{"formula": "Pt2Ga2O7", "sg": "Pca21", "xc": "ML-r²SCANh", "high-frequency dielectric constant ε_∞": 6.03}
{"formula": "GaF3 (gallium(III) fluoride)", "sg": "P63/mmc", "xc": "ML-r²SCANh", "high-frequency dielectric constant ε_∞": 2.08}
{"formula": "CaHI", "sg": "P4/nmm", "xc": "ML-hybrid DFT (HSE06)", "high-frequency dielectric constant ε_∞": 4.17}
{"formula": "Zr2CoIrBi2", "sg": "Pm", "xc": "ML-hybrid DFT (HSE06)", "high-frequency dielectric constant ε_∞": 17.5}
{"formula": "VRbF6", "sg": "P1", "xc": "ML-DFT (r2SCAN)", "ion-clamped dielectric constant (r²SCAN)": 2.30}
{"formula": "Li12MnO7", "sg": "R-3m", "xc": "ML-r²SCAN+U and HSE06", "high-frequency dielectric constant ε_∞": 2.90}
{"formula": "Sn4Be3MgN8", "sg": "P21", "xc": "ML-hybrid DFT (HSE06)", "high-frequency dielectric constant ε_∞": 5.56}
{"formula": "Al4ZnMgO8", "sg": "Pmma", "xc": "ML-DFT (r2SCAN)", "high-frequency dielectric constant ε_∞": 3.11}